Estimated by a model fitted to DFT

| crystal | method | remark | result |
|---|---|---|---|
| Ta2O5(110) with a Si(100) overlayer | ML-predicted r2SCAN+rVV10 | - | work of interfacial separation 1.34 J m⁻² |
| PtGe2(010) with a Co2FeAl(111) overlayer | ML-predicted r2SCAN+rVV10 | - | work of interfacial separation 3.28 J m⁻² |
| Hf3Si2(100) with a Nb5B6(010) overlayer | ML-predicted r2SCAN+rVV10 | - | work of interfacial separation 4.34 J m⁻² |
| Fm-3m CoO(100) on R-3m CuGaO2(01-12) | ML-predicted r2SCAN+rVV10 | - | work of interfacial separation 1.79 J m⁻² |
| Pd(111) with an AlTi4N3(0001) overlayer | ML-predicted r2SCAN+rVV10 | - | work of interfacial separation 5.67 J m⁻² |
| V(110) on Sr-ended SrVO3(001) (cubic perovskite structure) | ML-predicted r2SCAN+rVV10 | this method has passed no lab check, and failed one on pairs that react | work of separation (WoS) 1.68 J m⁻² |
| Sc2O2S(0001) with a RbHoS2(0001) overlayer | ML-predicted r2SCAN+rVV10 | - | work of interfacial separation 0.21 J m⁻² |
| K2S(110) with an Ag(111) overlayer | ML-predicted r2SCAN+rVV10 | this method failed a lab check: work of separation | work of interfacial separation 0.6 J m⁻² |
| Re(0001)/SrMoO4(112) | ML-predicted r2SCAN+rVV10 | this method failed a lab check: a work of adhesion's change between two substrates | work of separation (WoS) 0.83 J m⁻² |
| P-62m Pd2Si(10-10) on P63/mmc SrIn2P2(0001) | ML-predicted r2SCAN+rVV10 | this method failed a lab check: work of separation | work of interfacial separation 2.34 J m⁻² |
| Hf5Ge3(0001) with a Ti2AlN(0001) overlayer | ML-predicted r2SCAN+rVV10 | - | work of interfacial separation 4.09 J m⁻² |
| Pd7Se2(10-1) with a PdGa(100) overlayer | ML-predicted r2SCAN+rVV10 | - | work of interfacial separation 2.74 J m⁻² |
| cubic CdS(110) with a TiSi(110) overlayer | ML-predicted r2SCAN+rVV10 | this method failed a lab check: work of separation | work of interfacial separation 1.21 J m⁻² |
| SrSb2O6(10-11) with a LaPd3(111) overlayer | ML-predicted r2SCAN+rVV10 | this method failed a lab check: work of separation | work of interfacial separation 1.74 J m⁻² |
| PtIn2(111) with an In(101) overlayer | ML-predicted r2SCAN+rVV10 | - | work of interfacial separation 1.24 J m⁻² |
| Li(110)/N-terminated ε-TaN-type TaN(11−21) | ML-predicted r2SCAN+rVV10 | this method has passed no lab check, and failed one on pairs that react | work of separation (WoS) 2.55 J m⁻² |